Learned estimates of DFT results (not calculations).

ML-DFT (r2SCAN) predicts that amorphous Si57Sc22La21 oxynitride with 23% N (remark: a learned potential made the glass) has a predicted electronic gap counting tail states of 3.4 eV.
ML-hybrid DFT (HSE06) gives non-crystalline Te₀.₄₃Se₀.₅₇ (remark: a learned potential made the glass) a predicted energy gap excluding band tails of 1.5 eV.
ML-hybrid DFT (HSE06) predicts that amorphous Si43Al29Sc28 oxide (remark: a learned potential made the glass) has a predicted electronic gap counting tail states of 5.6 eV.
ML-hybrid DFT (HSE06) gives non-crystalline SiTaLaOxNy (Si:Ta:La = 53:33:14, O:N = 77:23) (remark: a learned potential made the glass) a predicted electronic gap counting tail states of 3.8 eV.
ML-hybrid DFT (HSE06) predicts that non-crystalline Ge₀.₂Se₀.₆₅S₀.₁₅ (remark: a learned potential made the glass) has a predicted energy gap excluding band tails of 2.5 eV.
ML-hybrid DFT (HSE06) predicts that non-crystalline Al₀.₈Y₀.₁₄Ta₀.₀₆O₁.₅₆ (remark: a learned potential made the glass) has a predicted electronic gap counting tail states of 5.3 eV.
ML-DFT (r2SCAN) predicts that non-crystalline Al₀.₅₄Sr₀.₃₁Ta₀.₁₅O₁.₄₉₅ (remark: a learned potential made the glass) has a predicted electronic gap counting tail states of 4.1 eV.
ML-DFT (r2SCAN) predicts that non-crystalline SiMgSrOxNy (Si:Mg:Sr = 68:23:9, O:N = 62:38) (remark: a learned potential made the glass) has a predicted electronic gap counting tail states of 3.4 eV.
ML-hybrid DFT (HSE06) gives non-crystalline Ga₀.₁₇Se₀.₈₃ (remark: a learned potential made the glass) a predicted energy gap excluding band tails of 1.8 eV.
ML-DFT (r2SCAN) gives non-crystalline SiAlOxNy (Si:Al = 88:12, O:N = 89:11) (remark: a learned potential made the glass) a predicted electronic gap counting tail states of 4.3 eV.
ML-r²SCAN+D3 predicts that non-crystalline Ga₀.₀₉Sb₀.₃₂Te₀.₂₇Se₀.₃₂ (remark: a learned potential made the glass) has a predicted energy gap excluding band tails of 1.3 eV.
ML-r²SCAN+D3 gives non-crystalline Ga₀.₅Sb₀.₀₆Se₀.₄₄ (remark: a learned potential made the glass) a predicted energy gap excluding band tails of 1.7 eV.
ML-DFT (r2SCAN) predicts that non-crystalline Si₀.₄₉Mg₀.₃₅Ti₀.₁₆O₁.₆₅ (remark: a learned potential made the glass) has a predicted electronic gap counting tail states of 3.2 eV.
ML-r²SCAN+D3 predicts that non-crystalline As₀.₃₉Sb₀.₂₃Se₀.₃₈ (remark: a learned potential made the glass) has a predicted energy gap excluding band tails of 1.3 eV.
ML-DFT (r2SCAN) gives non-crystalline SiAlYOxNy (Si:Al:Y = 64:27:9, O:N = 94:6) (remark: a learned potential made the glass) a predicted electronic gap counting tail states of 4.1 eV.
ML-hybrid DFT (HSE06) gives non-crystalline As₀.₂Sb₀.₁₈Te₀.₆₂ (remark: a learned potential made the glass) a predicted energy gap excluding band tails of 1.2 eV.